Rough figures, taken from calculations and perturbed at random

| compound | symmetry | system | theory | remark | result |
|---|---|---|---|---|---|
| tantalum(III) nitride | P-6m2 | vacancy-mediated Re diffusion on the Ta sublattice, WC-type | approximate r²SCAN | - | energy barrier for migration within the (0 0 1) plane 3.45 eV |
| 2H-MoS2 | P63/mmc | O on S's site next to O on S's site | approximate HSE | - | binding energy (neutral defects, positive if bound) 0.19 eV |
| zincblende Si0.5Ge0.5 | - | V_Si-B_Ge, alloy in an ordered configuration | approximate HSE | at or just beyond a band edge in HSE06 | charge-state transition level (-2/-3) referenced to the VBM 0.98 eV |
| cuprite (red copper oxide) | - | Zn_Cu-Na_Cu | approximate HSE | - | binding energy (neutral defects, positive if bound) 0.58 eV |
| beta-Ga2O3 | C2/m | Hf on Ga's site next to S on O's site | approximate HSE | Hf_Ga–S_O(+5) may not be converged; the host may rearrange around Hf_Ga–S_O(+5) | charge-state transition level (+5/+3) referenced to the VBM 0.96 eV |
| monoclinic hafnium(IV) oxide | P21/c | Ti_Hf-In_Hf | approximate HSE | the host may rearrange around In_Hf–Ti_Hf(+1); the host may rearrange around In_Hf(+1) | binding energy ((In_Hf-Ti_Hf) (q = +1) from In_Hf (q = +1) + Ti_Hf (q = 0), positive if bound) 0.87 eV |
| aluminum(III) oxide | R-3c | Mo hopping between interstitial positions, corundum, charge state +2, unpaired electrons: 2 | approximate HSE | 1 of the search's elastic bands or relaxations gave no result, which could hide a lower path | migration energy along [0 0 1] 3.46 eV |
| fluorite calcium difluoride | - | Y_Ca-Y_Ca | approximate HSE | the host may rearrange around Y_Ca–Y_Ca(-2); the host may rearrange around Y_Ca(-1) | binding energy (n-type limit, E_F = E_c, positive if bound) 0.81 eV |
| zincblende gallium monophosphide | - | V_P-Mg_Ga | approximate HSE | - | charge-state transition level (0/-1) under the CBM 0.48 eV |
| tin(II) oxide | P4/nmm | vacancy-mediated C diffusion on the O sublattice, tetragonal, charge state 0 | approximate HSE | - | energy barrier for migration within the (0 0 1) plane 1.07 eV |
| wurtzite gallium mononitride | P63mc | Mn_Ga-C_N | approximate HSE | - | acceptor ionization energy (0/-1) 1.57 eV |
| diamond cubic elemental silicon | Fd-3m | Te_Si-B_Si | approximate HSE | - | binding energy (E_F = E_v + E_g/2, positive if bound) 1.23 eV |
| C | Fd-3m | Ge on C's site next to Mg on C's site | approximate HSE | - | charge-state transition level (+1/0) referenced to the VBM 0.76 eV |
| quartz-type germanium(IV) oxide | - | H_i-Y_Ge | approximate HSE | Y_Ge can rearrange into a lower defect | binding energy ((Y_Ge-H_i) (q = +1) from Y_Ge (q = 0) + H_i (q = +1), positive if bound) 1.09 eV |
| alpha-quartz silicon(IV) oxide | P3221 | N_O-C_O | approximate HSE | - | binding energy ((C_O-N_O) (q = +1) from C_O (q = +1) + N_O (q = 0), positive if bound) 4.61 eV |
| tetragonal strontium titanium trioxide | I4/mcm | H_i-V_Sr | approximate HSE | sensitive to the host's soft mode; the perfect host can distort, which the reference lacks | binding energy ((V_Sr-H_i) (q = -1) from V_Sr (q = -2) + H_i (q = +1), positive if bound) 1.02 eV |
| hexagonal boron nitride | - | N_B | approximate HSE | the host may rearrange around N_B(-1) | charge-state transition level (0/-1) under the CBM 0.09 eV |
| magnesium monoxide | Fm-3m | Li hopping between interstitial positions, rock-salt, charge state +1 | approximate HSE | - | migration energy (E_m) for three-dimensional transport 1.39 eV |
| 4H-carborundum | P63mc | O_i-F_C | approximate HSE | - | binding energy (neutral defects, positive if bound) 5.3 eV |
| wurtzite aluminium nitride | - | V_N-Ca_Al | approximate HSE | - | binding energy ((Ca_Al-V_N) (q = +1) from Ca_Al (q = 0) + V_N (q = +1), positive if bound) 2.24 eV |
| ZB gallium monoarsenide | - | V_Ga-Se_As | approximate HSE | - | acceptor ionization energy (0/-1) 0.17 eV |
| ordered Hf0.5Zr0.5O2 | Pc | W_Hf-La_Zr, alloy in an ordered configuration | approximate HSE | - | binding energy (neutral defects, positive if bound) 2.84 eV |
| beta-trisilicon tetranitride | - | V_N-Mg_Si | approximate HSE | - | binding energy ((Mg_Si-V_N) (q = +1) from Mg_Si (q = 0) + V_N (q = +1), positive if bound) 3.58 eV |
| InGaZnO4 | P2/m | Ga on Zn's site next to Sn on Ga's site, an ordered alloy | approximate HSE | - | binding energy (E_F = E_v + E_g/2, positive if bound) -0.45 eV |